According to ML-HSE, Mg3Al4O9 (magnesium aluminum oxide) (Cmm2) has a formation energy of -3.0 eV/atom.